Compound & Space group & Theory & Largest gap in the phonon spectrum [cm^-1] \\
\hline
triclinic AgYSrS$_{3}$ & P$\bar{1}$, No. 2 & ML-r2SCAN meta-GGA & 4 \\
orthorhombic CrYSe$_{3}$ & Pnma, No. 62 & ML-r2SCAN meta-GGA & 3 \\
AgGa2O2(AsO4) & C2/c & ML-r2SCAN meta-GGA & 177 \\
Na2PdF6 & Pmmn & ML-r2SCAN meta-GGA & 138 \\
orthorhombic PtRb$_{2}$S$_{2}$ & Immm, No. 71 & ML-r2SCAN meta-GGA & 68 \\
cubic CuGaC$_{4}$N$_{4}$ & P$\bar{4}$3m, No. 215 & ML-r2SCAN meta-GGA & 1504 \\
Hf₇CeSe₁₆ & No. 2 & ML-r2SCAN meta-GGA & 0 \\
tetragonal CaSr$_{2}$Se$_{2}$I$_{2}$ & I4/mmm, No. 139 & ML-r2SCAN+rVV10 & 12 \\
triclinic SrRbCr$_{2}$O$_{8}$ & P$\bar{1}$, No. 2 & ML-r2SCAN meta-GGA & 370 \\
monoclinic NaFeS$_{2}$O$_{8}$ & C2/m, No. 12 & ML-r2SCAN+U & 302 \\
triclinic NiCrGe$_{2}$TeSeO$_{12}$ & P$\bar{1}$, No. 2 & ML-r2SCAN+U & 22 \\
Ti2In4Si5 & P-43m & ML-r2SCAN meta-GGA & 26 \\
hexagonal Fe$_{3}$V$_{3}$Zr$_{10}$Si$_{2}$ & P6$_{3}$/mcm, No. 193 & ML-r2SCAN meta-GGA & 19 \\
tetragonal Al$_{2}$CoCu & P4/mmm, No. 123 & ML-r2SCAN meta-GGA & 15 \\
orthorhombic AlScMnS$_{4}$ & Imma, No. 74 & ML-r2SCAN meta-GGA & 4 \\
monoclinic Bi$_{4}$CdMgSe$_{8}$ & C2, No. 5 & ML-r2SCAN+rVV10 & 8 \\
rhombohedral In$_{3}$YN$_{4}$ & R$\bar{3}$m, No. 166 & ML-r2SCAN meta-GGA & 11 \\
orthorhombic TaO$_{5}$P & Pna2$_{1}$, No. 33 & ML-r2SCAN meta-GGA & 203 \\
monoclinic HfInAg$_{3}$O$_{5}$ & P2/c, No. 13 & ML-r2SCAN meta-GGA & 17 \\
tetragonal SnAgBa$_{3}$S$_{2}$O$_{11}$ & P$\bar{4}$, No. 81 & ML-r2SCAN meta-GGA & 282 \\
trigonal Zn$_{8}$CaTe$_{16}$ & P$\bar{3}$m1, No. 164 & ML-r2SCAN+rVV10 & 10 \\
cubic Bi$_{5}$La$_{3}$O$_{12}$ & I23, No. 197 & ML-r2SCAN+U & 34 \\
monoclinic CuN$_{2}$Cl$_{6}$Br & C2/c, No. 15 & ML-r2SCAN+rVV10 & 821 \\
tetragonal Cr$_{4}$MnBaS$_{8}$ & I4/mmm, No. 139 & ML-r2SCAN meta-GGA & 4 \\